Please note that all values here are machine-learned estimates of the indicated method's results, not actual calculations or measurements. Some random noise has been added.

The ML-estimated r2SCAN value of the best-site segregation energy for the Ga_Si substitutional defect at the interface of Pt5Ga3 on SiGe(110) (remark: an idealized interface) is -0.4 eV.
With exchange and correlation described by ML-estimated HSE06, the pair binding energy for the 1NN complex of an interstitial Cu atom with a single vanadium interstitial in zircon, ZrSiO4 (remark: all defects neutral) is about -0.1 eV.
The segregation energy per dopant atom for Sc at an interstitial site where Bi meets SiGe(001) (remark: an idealized interface), according to ML-estimated r2SCAN, is -1.8 eV.
This section concerns substitutional N on the Si site directly beside a single Cd atom replacing Si in SiGe (F-43m), whose neutral-state binding energy in ML-estimated HSE06 is 1.63 eV.
When Ga substituting for Si at the LaGa2/Si(110) interface (remark: an idealized interface) is treated with ML-estimated r2SCAN, the segregation energy (final minus initial energy as the dopant leaves the semiconductor interior for the best interface site) is -1.1 eV.
The ML-estimated HSE06 result for the binding energy (drop in energy from two distant neutral defects to one neutral pair) of the 1NN complex of Cl on the O sublattice with interstitial F in MgO is 4.3 eV.
As for B at an interstitial site at the SiGe(001) face beneath a layer of Sc2Sb (remark: an idealized interface), the segregation energy (final minus initial energy as the dopant leaves the semiconductor interior for the best interface site) with ML-estimated r2SCAN comes out at -3.2 eV.
For the first-neighbour pair formed by interstitial Pd and Sb on the O sublattice in SnO2 (P42/mnm) (remark: all defects neutral), the pair binding energy at the ML-estimated HSE06 level of theory is 2.2 eV.
